Q: What does ML-r²SCAN+rVV10 give for NaNdO2 (R-3m)?
A: The G is 46.1 GPa.

Task: estimate the ML-DFT (r2SCAN) result for Ca2La9TlGa12Cu2 (P4/mbm).
Answer: G 31.5 GPa

Task: estimate the ML-DFT (r2SCAN) result for Li2MgSi (F-43m).
Answer: G 42.1 GPa

Q: What does ML-DFT (r2SCAN) give for Y3HfRh4 (P4/mmm)?
A: The G is 38.3 GPa.

Q: What does ML-r²SCAN+rVV10 give for NaAg3TiS4 (P-43m)?
A: The G is 9.3 GPa.

Task: estimate the ML-DFT (r2SCAN) result for La5YGe4 (P4/mmm).
Answer: G 29.0 GPa

Task: estimate the ML-DFT (r2SCAN) result for In3Co4B4Ge3 (P-3m1).
Answer: G 53 GPa

Task: estimate the ML-DFT (r2SCAN) result for Er2Mn2O7 (I-4).
Answer: G 109 GPa